Approximate values: calculated results with some random noise added.

For Cu_i at the Ge/Si(110) heterointerface (1.59×10¹⁴ per cm²) (remark: another sort of site lies lower), approximate HSE gives the segregation energy from bulk Ge as -0.33 eV.
Approximate r²SCAN puts the segregation energy from bulk Si for O as an interstitial at the interface of Si on Si0.75Ge0.25(001) (1.66×10¹⁴ per cm²) (remark: the alloy is an ordered stand-in; a nearly equal site gives another shift) at 0.02 eV.
As for F in an interfacial interstitial site of the Si₀.₅Ge₀.₅/Si(001) heterostructure (0.84×10¹⁴ per cm²) (remark: the alloy is an ordered stand-in), the energy to transfer the dopant from the Si₀.₅Ge₀.₅ interior to the interface with approximate r²SCAN comes out at about 0.02 eV.
Approximate r²SCAN predicts the energy to transfer the dopant from the Al₀.₂₅Ga₀.₇₅N interior to the interface for interstitial F at the Al₀.₂₅Ga₀.₇₅N/GaN(0001) interface (2.85×10¹⁴ per cm²) to be -0.11 eV.
The approximate HSE result for the segregation energy from bulk Si of substitutional Bi on Ge or Si sites at the Si₀.₇₅Ge₀.₂₅/Si(110) interface (1.19×10¹⁴ per cm²) (remark: the alloy is an ordered stand-in) is about -0.1 eV.
The short answer is that the approximate r²SCAN energy to transfer the dopant from the In₀.₅Al₀.₅P interior to the interface for interstitial Cu at the In₀.₅Al₀.₅P/In₀.₅Ga₀.₅P(001) interface (1.55×10¹⁴ per cm²) is about 0.04 eV.
Approximate r²SCAN | the Ge/Si₀.₂₅Ge₀.₇₅(001) heterojunction with an interfacial Ge or Si atom replaced by B (0.79×10¹⁴ per cm²) (remark: the alloy is an ordered stand-in) | segregation energy from bulk Ge | -0.03 eV
Approximate r²SCAN puts the segregation energy from bulk Ge for the Ge/Si₀.₂₅Ge₀.₇₅(001) heterojunction with an interfacial Ge or Si atom replaced by Pb (1.59×10¹⁴ per cm²) (remark: the alloy is an ordered stand-in) at 0.04 eV.
Estimated segregation energy from bulk Si for substitutional Sb on Ge or Si sites at the Si₀.₅Ge₀.₅/Si(111) interface (1.95×10¹⁴ per cm²) (remark: the alloy is an ordered stand-in) (approximate HSE): 0.02 eV.
In the approximate HSE description of Te in place of As at the interface of In0.25Ga0.75As on GaAs(001) (1.56×10¹⁴ per cm²), the energy to transfer the dopant from the GaAs interior to the interface is about 0.00 eV.
The table lists the approximate r²SCAN energy to transfer the dopant from the In₀.₅Ga₀.₅P interior to the interface for the As-on-P substitutional defect at the interface of In₀.₅Al₀.₅P on (001)-oriented In₀.₅Ga₀.₅P (1.55×10¹⁴ per cm²) as about 0.02 eV.
With exchange and correlation described by approximate HSE, the energy to transfer the dopant from the Si₀.₅Ge₀.₅ interior to the interface for substitutional P on Ge or Si sites at the Si₀.₅Ge₀.₅/Si(110) interface (1.19×10¹⁴ per cm²) (remark: the alloy is an ordered stand-in) is -0.05 eV.
In the approximate r²SCAN description of an interfacial Tl_Ge or Tl_Si defect in the Ge/Si(001) heterostructure (0.84×10¹⁴ per cm²), the segregation energy from bulk Si is about -0.37 eV.
The approximate r²SCAN result for the energy to transfer the dopant from the Al₀.₅Ga₀.₅As interior to the interface of Si replacing Al or Ga at the interface of Al₀.₅Ga₀.₅As grown on GaAs(001) (0.78×10¹⁴ per cm²) is about -0.05 eV.
The value we adopt for the approximate HSE segregation energy from bulk Ge of Li in an interfacial interstitial site of the GaAs/Ge(110) heterostructure (1.46×10¹⁴ per cm²) is -0.02 eV.
At the approximate HSE level, the energy to transfer the dopant from the Si₀.₅Ge₀.₅ interior to the interface for Li in an interfacial interstitial site of the Si₀.₅Ge₀.₅/Si(110) heterostructure (1.19×10¹⁴ per cm²) (remark: the alloy is an ordered stand-in) is about -0.05 eV.
What does approximate r²SCAN give for the energy to transfer the dopant from the Si₀.₅Ge₀.₅ interior to the interface of substitutional Bi on Ge or Si sites at the Si₀.₅Ge₀.₅/Si(110) interface (0.6×10¹⁴ per cm²) (remark: the alloy is an ordered stand-in)? 0.0 eV.
